Neural-network predictions (not simulated directly)

Be2MgSe3 in No. 43 by ML-DFT-HSE06 -> high-frequency dielectric constant ε∞ 5.1
BeS in P63/mmc by ML-DFT-HSE06 -> high-frequency dielectric constant ε∞ 6.9
VLi3Te4 in No. 215 by ML-DFT-HSE06 -> high-frequency dielectric constant ε∞ 4.6
NaCaAs in P63/mmc by ML-DFT-HSE06 -> high-frequency dielectric constant ε∞ 7.4
SnCrTeO6 in No. 15 by ML-r2SCAN and HSE06 -> high-frequency dielectric constant ε∞ 4.4
VMn2SbO6 in No. 14 by ML-r2SCAN+U and HSE06 -> high-frequency dielectric constant ε∞ 4.5
Li2VAg3SO4 in P1 by ML-DFT-HSE06 -> high-frequency dielectric constant ε∞ 4.8
C10H6O4 in No. 14 by ML-DFT-r2SCAN -> high-frequency dielectric constant ε∞ 3.3